| Formula | Method | Remark | Effective work function [eV] |
|---|---|---|---|
| interface between Nb3Sr and a-SiO2 | ML-r2SCAN | a learned potential made the glass; this method failed a lab check | 2.9 |
| interface between crystalline CuNi and a-HfO2 | ML-r2SCAN | a learned potential made the glass; this method failed a lab check | 4.7 |
| Pd3Co on amorphous HfO2 | ML-r2SCAN | a learned potential made the glass; this method failed a lab check | 4.8 |
| Pt3Mo on amorphous Al2O3 with 7 O/nm² between them | ML-r2SCAN | a learned potential made the glass; this method failed a lab check | 6.3 |
| interface between Al3Tc and a-Al2O3 | ML-r2SCAN | a learned potential made the glass; this method failed a lab check | 3.7 |
| interface between crystalline Ni3Hf and a-ZrO2 | ML-r2SCAN | a learned potential made the glass; this method failed a lab check | 3.8 |
| Sc3Zr on amorphous Al2O3 | ML-r2SCAN | a learned potential made the glass; this method failed a lab check | 3.5 |
| SnZr on amorphous HfO2 | ML-r2SCAN | a learned potential made the glass; this method failed a lab check | 3.7 |
| interface between Ir3Zn and a-SiO2 | ML-r2SCAN | a learned potential made the glass; this method failed a lab check | 4.4 |
| CaIn on amorphous Al2O3 | ML-r2SCAN | a learned potential made the glass; this method failed a lab check | 3.3 |
| interface between Sc3Mn and a-Al2O3, with 4.5 interfacial O atoms per nm² | ML-r2SCAN | a learned potential made the glass; this method failed a lab check | 3.3 |
| CuBa on amorphous Al2O3 | ML-r2SCAN | a learned potential made the glass; this method failed a lab check | 3.3 |
| W3Re on amorphous HfO2 | ML-r2SCAN | a learned potential made the glass; this method failed a lab check | 3.9 |
| largely disordered CaZn on amorphous SiO2 | ML-r2SCAN | a learned potential made the glass; this method failed a lab check | 3.0 |
| interface between NiCa and a-HfSiO4 | ML-r2SCAN | a learned potential made the glass; this method failed a lab check | 3.7 |
| interface between crystalline IrMo and a-HfSiO4, with 4.5 interfacial O atoms per nm² | ML-r2SCAN | a learned potential made the glass; this method failed a lab check | 5.2 |
| interface between LaLu and a-ZrO2 | ML-r2SCAN | a learned potential made the glass; this method failed a lab check | 3.6 |
| interface between Hf3Be and a-ZrO2 | ML-r2SCAN | a learned potential made the glass; this method failed a lab check | 3.7 |
| interface between Au3Tc and a-ZrO2 | ML-r2SCAN | a learned potential made the glass; this method failed a lab check | 4.6 |
| interface between Ni3Ca and a-SiO2 | ML-r2SCAN | a learned potential made the glass; this method failed a lab check | 3.2 |
| interface between crystalline Ru3Ta and a-Al2O3 | ML-r2SCAN | a learned potential made the glass; this method failed a lab check | 4.5 |
| crystalline Tc3Mo on amorphous Al2O3 with 4.5 O/nm² between them | ML-r2SCAN | a learned potential made the glass; this method failed a lab check | 4.8 |
| interface between crystalline WZrN2 and a-HfO2, with 7 interfacial O atoms per nm² | ML-r2SCAN | a learned potential made the glass; this method failed a lab check | 4.6 |
| interface between largely disordered Al and a-ZrO2 | ML-r2SCAN | a learned potential made the glass; this method failed a lab check | 3.6 |